Estimated by a model fitted to DFT

With ML-predicted r²SCAN+rVV10, we obtain for Pnnm RuSb2(110) on Pnma SrZnO2(001) a work of separation of 0.85 J/m².

Calculations on an orthorhombic CaH2 (001)/cubic BaTe (100) junction with ML-predicted r²SCAN+rVV10 yield a work of separation of 0.49 J/m².

Calculations on an orthorhombic Cr3C2 (001)/C11b TaNi2 (112) junction with ML-predicted r²SCAN+rVV10 yield a work of separation of 4.65 J/m².

With ML-predicted r²SCAN+rVV10, we obtain for a cubic Laves phase LuIr2 (100)/cubic Fe4N (100) junction a work of separation of 5.08 J/m².

Calculations on Pm-3m ErMg(100) on Fd-3m HfW2(110) with ML-predicted r²SCAN+rVV10 yield a work of separation of 3.68 J/m².

With ML-predicted r²SCAN+rVV10, we obtain for a MAX-phase Ti2GaN (0001)/tetragonal CoPt (101) junction a work of separation of 5.39 J/m².

Calculations on NbN (110) covered by NiAl (110) with ML-predicted r²SCAN+rVV10 (remark: this method has passed no lab check, and failed one on pairs that react) yield a work of separation of 2.82 J/m².

Calculations on TiAl(101) on NiGe(210) (MnP structure) with ML-predicted r²SCAN+rVV10 (remark: this method has passed no lab check, and failed one on pairs that react) yield a work of separation of 2.81 J/m².